These calculated values have been blurred a little, so none is exact.

Approximate r2SCAN meta-GGA puts the migration barrier in all three dimensions for P migration by the interstitial mechanism in ZnSe (F-43m, zinc-blende, charge +1) at about 0.88 eV.
Property: migration barrier in all three dimensions; system: Na interstitial migration in rhombohedral lithium metatantalate (q=+1); approximate HSE06 hybrid DFT value: about 2.3 eV.
The predicted migration barrier in all three dimensions for Zr interstitial migration in corundum aluminium oxide (q=+4) (remark: 2 of the search's elastic bands or relaxations gave no result, which could hide a lower path), using approximate r2SCAN meta-GGA, is 4.12 eV.
The table lists the approximate r2SCAN meta-GGA migration barrier in all three dimensions for Sn migration by the interstitial mechanism in SiGe (F-43m, ordered zinc-blende, charge 0) as 0.9 eV.
For B interstitial migration in ordered zinc blende In0.5Ga0.5As (q=+1), the migration barrier within the (0 0 1) plane expected from approximate r2SCAN meta-GGA is about 1.0 eV.
The value we adopt for the approximate HSE06 hybrid DFT migration barrier within the (0 0 1) plane of Fe interstitial migration in wurtzite zinc(II) oxide (q=+3, unpaired electrons: 5) (remark: In r2SCAN a form with the displaced host atom further from the guest, or the host further rearranged, lies up to 0.3 eV below the lowest compact form) is 1.04 eV.
As for Sb interstitial migration in zircon-type hafnium orthosilicate (q=-1), the migration barrier along [0 0 1] with approximate r2SCAN meta-GGA comes out at about 0.5 eV.
The migration barrier in all three dimensions that approximate HSE06 hybrid DFT assigns to vanadium interstitial migration in diamond-cubic germanium (q=+2, unpaired electrons: 3) is 1.26 eV.
We report the approximate HSE06 hybrid DFT migration barrier along [0 0 1] for diffusion of the Mg(Zr)-Vac(Zr) complex in monoclinic zirconium oxide (q=-6) (remark: The guest and the vacancy have formal charges of one sign, so they may repel, and be kept together only by the definition) as about 1.7 eV.
The approximate HSE06 hybrid DFT number for the migration barrier within the (0 0 1) plane of S migration by the interstitial mechanism in La2O3 (P-3m1, hexagonal, charge +2) is about 0.82 eV.
Q: What is the approximate HSE06 hybrid DFT migration barrier along [0 1 0] for In interstitial migration in β-gallia (q=+3) (remark: In r2SCAN a form with the displaced host atom further from the guest, or the host further rearranged, lies up to 0.2 eV below the lowest compact form)? A: 1.23 eV.
Question: For Li interstitial migration in ordered crystalline indium gallium zinc oxide (q=+1), what is the migration barrier along [0 1 0] in approximate r2SCAN meta-GGA? Answer: 0.31 eV.
Going by approximate r2SCAN meta-GGA, the migration barrier within the (0 0 1) plane for F interstitial migration in corundum aluminium oxide (q=+1) (remark: At the highest saddle the closed shell isn't the lowest electronic state) should be about 2.08 eV.
With the approximate r2SCAN meta-GGA functional, the migration barrier in all three dimensions for C interstitial migration in bcc niobium metal works out to about 1.7 eV.
Approximate r2SCAN meta-GGA predicts the migration barrier in all three dimensions for C interstitial migration in zinc blende boron monoarsenide (q=0, unpaired electrons: 2) (remark: If the spin changes on the way, to 0 unpaired electrons, the barrier in r2SCAN could be as low as 0.84 eV; If the spin changes on the way, to 0 unpaired electrons, the barrier in HSE06 could be as low as 0.78 eV) to be 1.53 eV.
